{"compound": "Ta4Zn6Fe3As2W", "space_group": "P-1", "method": "ML-DFT (r2SCAN)", "bulk modulus [GPa]": 162}
{"compound": "Ca7 Cu1 O12 Pt2", "space_group": "C2", "system": "V_Cu⁰, in the copper-rich limit", "method": "ML-DFT (r2SCAN)", "E_f [eV]": 2.0}
{"compound": "TiCu/β-Ga2O3(-201)", "method": "ML-DFT (r2SCAN)", "specific interfacial energy [J/m^2]": -3.3}
{"compound": "cubic InN", "system": "Si_N", "method": "ML-hybrid DFT (HSE06)", "remark": "further charges may be stable", "(1+/0) donor level above the valence band [eV]": 0.5}
{"compound": "a-InZnSiWOx (In:Zn:Si:W = 46:32:11:11)", "method": "ML-r²SCAN with HSE06's shift", "remark": "a learned potential made the glass; this method failed a lab check", "predicted Tauc bandgap Eg [eV]": 3.1}
{"compound": "Co3 Mo4", "space_group": "C2/m", "method": "ML-DFT (r2SCAN)", "orientation-averaged linear expansion coefficient α(300 K) [ppm/K]": 8}
{"compound": "Cu2CdGeSe2S2", "space_group": "Fmm2", "system": "at 300 K", "method": "ML-DFT (r2SCAN)", "lattice thermal conductivity κl in the absence of isotopic disorder [W/m-K]": 4}
{"compound": "Cd1 S2 Zn1", "space_group": "Pmn21", "method": "ML-r²SCAN+rVV10", "effective mass of electrons [m_0]": 0.18}